Surrogate-model predictions

The zinc–barium complex (ZnSi–BaSi) in α-quartz O2Si (space group P3221) was studied in ML-predicted HSE06 (remark: shallow levels aren't counted), where its trap depth E_c − E_t (−1/−2) equals 4.4 eV.
Within ML-predicted HSE06, the copper–vacancy complex (Cu_i–V_O) in monoclinic HfO2 (space group P21/c) (remark: shallow levels aren't counted) is found to have a trap depth E_c − E_t (+3/+1) of 2.53 eV.